Machine-learning estimates, not calculations

A complex of W substituting for Al and a Zn_Al substitution in α-Al2O3 (R-3c) was studied in estimated HSE06, where its reaction energy gain for W_Al(+2) + Zn_Al(-1) → W_Al–Zn_Al(+1) equals 0.98 eV.